# Predictions of a model fitted to DFT for real and hypothetical materials (not calculations)

We ran ML-DFT-r2SCAN on the Pt3Sn/3C-SiC(110) metal-semiconductor junction and found that its interface energy is 0.65 J/m².
When a dilute Ru solute in Ag in Fm-3m is calculated with ML-DFT-r2SCAN, the heat of solution from its element is 2.03 eV.
When a carbon dopant on an antimony site in CuAgSb2Se4 in P21/c, monoclinic is calculated with ML-DFT-HSE06 (remark: further charges may be stable), the transition level above valence band (+1/0) is 0.14 eV.
We ran ML-DFT-r2SCAN on the (0 1 0) surface of Ni8GeSi7 in P-1, triclinic and found that its surface energy is 1.85 J/m2.
When the (2 0 -1) surface of FeRu2Zr3P3 in P2/m, monoclinic is calculated with ML-DFT-r2SCAN, the surface energy is 2.07 J/m2.
When Ga3ZnSr3 in C2/m, monoclinic is calculated with ML-DFT-r2SCAN, the estimated band gap is 0.00 eV.
When the (130) surface of SiO2 in C2/c is calculated with ML-DFT-r2SCAN, the surface energy is 1.74 J/m2.
When the (10-10) surface of Rh6Sn13Sc2Y15 in P63/mcm, hexagonal is calculated with ML-DFT-r2SCAN, the work function is 3.94 eV.